Surrogate-model predictions

Calculations on Ge on Al's site next to Nb on Al's site in α-Al2O3 (R-3c) with ML-estimated HSE06 yield a pair binding energy for neutral pair from neutral constituents (positive if bound) of 0.98 eV.
With ML-estimated HSE06, we obtain for a beryllium–nitrogen defect pair (Be(C)–Nᵢ) in 4H-silicon carbide a pair binding energy for (Be(C)-Nᵢ)× from Be(C)′ + Nᵢ• (positive if bound) of 2.96 eV.
With estimated HSE06, we obtain for Ti on Hf's site next to interstitial Cu in monoclinic HfO2 (P21/c) a pair binding energy for (Ti(Hf)-Cuᵢ)′′′ from Ti(Hf)′′ + Cuᵢ′ (positive if bound) of -0.08 eV.